To the reader: each result here is what a machine-learned model estimates the named functional would give, not a calculation or measurement. Some random noise has been added.

With exchange and correlation described by estimated HSE06, the pair binding energy (neutral charge states, negative if unbound) for a single Si vacancy adjacent to Ba occupying one Si site in SiO2 (P3221) is about 3.9 eV.
Modelling the Cr_B substitutional defect with one Na atom in an interstitial position as its nearest neighbour in cubic BN (remark: all defects neutral) with estimated HSE06, one finds that the pairwise binding energy is about 1.5 eV.
The estimated HSE06 prediction for the neutral-pair binding energy (positive when the pair is more stable than its separate neutral parts) of bulk 2H-WSe2 with an interstitial H atom sitting right next to a single Ni interstitial is about 0.8 eV.
Checked the estimated HSE06 association energy (energy released on pairing, with all species neutral) for a complex of Ni occupying one In site and the O vacancy at nearest-neighbour separation in In2O3 (Ia-3) and got 1.3 eV.
In this work, the pair binding energy (neutral charge states, negative if unbound) for Y on the Zn sublattice adjacent to a single Ag atom replacing Zn in ZnS (F-43m) at the estimated HSE06 level is about 3.3 eV.
We report the estimated HSE06 association energy (energy released on pairing, with all species neutral) for the first-neighbour pair formed by substitutional Mn on the Ga site and the As monovacancy in In0.5Ga0.5As, with In and Ga in alternate (001) planes (the real alloy is mostly random) as 0.1 eV.
Entry for one Pt atom in place of a host Al atom and Se at a site normally held by O on neighbouring sites in Al2O3 (R-3c): estimated HSE06 neutral-state binding energy = 1.5 eV.
For a pair of adjacent defects in BN (F-43m) comprising interstitial Pt and the Cl-on-N substitution (remark: all defects neutral), estimated HSE06 gives the defect-defect binding energy as 1.99 eV.
